Estimates for ideal, clean interfaces

## monoclinic Ni3Sn4(20-1) deposited on cubic TmAu(100)
surrogate r2SCAN+rVV10 results
work of interfacial separation: 2.8 J m⁻²

## cubic CsCl(100) deposited on tetragonal CuGaSe2(110)
surrogate r2SCAN+rVV10 results
work of interfacial separation: 0.5 J m⁻²

## Y(0001)–Sr-terminated cubic perovskite-structured SrVO3(001) interface
surrogate r2SCAN+rVV10 results
remark: this method has passed no lab check, and failed one on pairs that react
work of separation (WoS): 1.4 J m⁻²

## cubic BaMoO3(100) deposited on orthorhombic CsPbBr3(010)
surrogate r2SCAN+rVV10 results
remark: this method failed a lab check: work of separation
work of interfacial separation: 1.2 J m⁻²

## tetragonal MoSi2(101) deposited on cubic Rh(110)
surrogate r2SCAN+rVV10 results
work of interfacial separation: 5.4 J m⁻²

## tetragonal TaO2(100) deposited on tetragonal WSi2(001)
surrogate r2SCAN+rVV10 results
work of interfacial separation: 1.6 J m⁻²

## tetragonal Nb3Si2(100) deposited on cubic Nb(110)
surrogate r2SCAN+rVV10 results
work of interfacial separation: 4.1 J m⁻²

## cubic MgCu2(110) deposited on cubic LaNi2(110)
surrogate r2SCAN+rVV10 results
work of interfacial separation: 3.2 J m⁻²

## cubic Co2MnSi(111) deposited on trigonal MgBe2N2(0001)
surrogate r2SCAN+rVV10 results
remark: this method failed a lab check: work of separation
work of interfacial separation: 1.5 J m⁻²

## hexagonal AuSn(0001) deposited on rhombohedral CaCN2(01-12)
surrogate r2SCAN+rVV10 results
remark: this method failed a lab check: work of separation
work of interfacial separation: 0.6 J m⁻²

## orthorhombic YCuS2(001) deposited on cubic CaF2(111)
surrogate r2SCAN+rVV10 results
work of interfacial separation: 0.3 J m⁻²

## tetragonal TiGa3(101) deposited on cubic NaCl(100)
surrogate r2SCAN+rVV10 results
remark: this method failed a lab check: work of separation
work of interfacial separation: 0.3 J m⁻²